# Properties predicted by machine learning for known or invented materials (not first-principles results)

Tungsten on the tantalum site (W_Ta) in Li7TaO6 (space group R3) was studied in ML-HSE (remark: further charges may be stable), where its acceptor ionization energy (-1/0) equals 4.68 eV.
a (112)-oriented ZnPt8 surface (space group I4/mmm) was studied in an ML model of the study of adsorption in HSE06 (starting from r2SCAN's structures), where its ΔE_S* (HSE06) equals -1.72 eV.
bilayer V2SiTe4 was studied in ML-r2SCAN+rVV10 (remark: this method failed a lab check), where its separation energy per unit area equals 0.312 J/m².
Within ML-r²SCAN, Cd4Be3C3O12S (space group P-43n) is found to have an effective hole mass of 11.1 m_0.
Within ML-HSE06 on a learned potential's paths, migration of the calcium interstitial in CaTi4O9 (space group Pmmn) (ion charge: 2, path: the easiest) is found to have an activation energy for migration of 2.18 eV.
Within ML-r2SCAN with HSE06 band edges, Hf on a GaN(10-10) substrate (remark: this method failed a lab check) is found to have an n-type Schottky barrier of 0.67 eV.
a (01-11)-oriented Ho2O2Se surface (space group P-3m1) (from the bulk band edges) was studied in ML-r²SCAN (remark: 4f levels left out), where its ionization energy equals 5.19 eV.
Within ML-r²SCAN, KBa2ScF8 (space group C2/m) is found to have an electron band mass of 10.6 m_0.
Within ML-HSE06 + SOC, In0.25Ga0.75As0.75Sb0.25/In0.75Ga0.25As on In0.5625Ga0.4375Sb(110) (remark: this method failed a lab check) is found to have a VBM of In0.25Ga0.75As0.75Sb0.25 relative to In0.75Ga0.25As of 0.25 eV.
Within ML-r2SCAN+rVV10 with HSE06 band edges, the Sm2O2S(01-11)/KHoS2(10-14) interface (remark: 4f levels left out) is found to have a VBM of Sm2O2S relative to KHoS2 of -0.45 eV.
Within ML-r2SCAN with HSE06 band edges, oxygen on the antimony site (O_Sb) in Zr2Pt2GaSb (space group I-42d) (remark: further charges may be stable) is found to have an acceptor ionization energy (-1/0) of 0.56 eV.
Within ML-r²SCAN, Na3Mg5Ag9Sn6 (space group P2/m) is found to have a resistivity ρ at 300 K of 23.5 μΩ cm.